Learned estimates of DFT results for real and hypothetical materials.

Crystal; Space group; Case; Functional; RPBE-calculated adsorption energy E_ads for CO [eV]
Ca2Zn3Al; Cm; (110) surface; ML-RPBE; -0.8